Surrogate-model predictions

formula; functional; remark; work of separation [J/m²]
CuAu(101) on B-ended HfB2(0001) (aluminium diboride structure); ML-r²SCAN+rVV10; this method has passed no lab check, and failed one on pairs that react; 3.27
TaB2(10-12) [P6/mmm]/IrO2(110) [P42/mnm] interface; ML-r²SCAN+rVV10; -; 4.34
YH2(111) [Fm-3m]/TaSb2(10-1) [C2/m] interface; ML-r²SCAN+rVV10; -; 1.53
MoSi2(001) [I4/mmm]/Na3OCl(110) [Pm-3m] interface; ML-r²SCAN+rVV10; this method failed a lab check: work of separation; 0.65